Learned estimates of DFT results for known or invented materials (not calculations).

When GaO (Amm2) is calculated with ML-r²SCAN, the shear modulus is 38.4 GPa.